Estimated by a model fitted to DFT

When interstitial Cl next to interstitial vanadium (V, which isn't a vacancy) in diamond cubic Si (Fd-3m) is calculated with surrogate HSE (remark: shallow levels aren't counted), the donor level (+/0) above E$_v$ is 0.73 eV.